Estimates from a network trained on simulations for real and hypothetical materials (not first-principles results)

When glassy Si0.7B0.17Zr0.13O1.915 is calculated with ML-r²SCAN+rVV10 (remark: a learned potential made the glass), the Young modulus is 57 GPa. When glassy Ge35P17Se25Te23 is calculated with ML-r²SCAN+rVV10 (remark: a learned potential made the glass), the energy of formation ΔEf is 0.0 eV atom⁻¹. We ran ML-hybrid DFT (HSE06) on rhombohedral Ta3LaO9 (space group R3m) and found that its ion-clamped dielectric constant is 4.7. When In0.625Ga0.375As/In0.4375Al0.1875Ga0.375As0.375P0.625 on GaSb(001) is calculated with ML-HSE06 + spin-orbit coupling (remark: this method failed a lab check), the conduction band offset Ec(In0.4375Al0.1875Ga0.375As0.375P0.625) − Ec(In0.625Ga0.375As) is 0.5 eV. We ran ML-DFT (r2SCAN) on the hexagonal NiHoP (10-14) surface (space group P6_3/mmc) and found that its electron work function is 3.5 eV. When orthorhombic AuNiAl8Ba2 (space group Pnma) is calculated with ML-DFT (r2SCAN), the estimated Eg is 0.0 eV. We ran ML-hybrid DFT (HSE06) on monoclinic LuNa3H6 (space group P2_1/c) and found that its estimated Eg is 4.5 eV. When a neutral strontium vacancy (V_{Sr}) in cubic Ti2Sr2Sb2OI2 (space group Pm-3m) (at the Sr-rich extreme) is calculated with ML-DFT (r2SCAN), the defect formation energy is 2.9 eV. When triclinic Mn2VO7P (space group P1) is calculated with ML-r²SCAN+U, the CBM effective mass is 5 mₑ. We ran ML-DFT (r2SCAN) on the (102) surface of NaHgAl2S4 (space group I-42m) and found that its ionization energy is 5.5 eV. We ran ML-r²SCAN+rVV10 with HSE06 band edges on orthorhombic LaYO3(110) contacted by hexagonal Re(10-10) (remark: this method failed a lab check) and found that its n-SBH is 2.8 eV. We ran ML-r²SCAN+rVV10 with HSE06 band edges on BaO-ended BaZrO3(001) (cubic perovskite structure) with a Nb(110) overlayer and found that its n-SBH is 0.6 eV.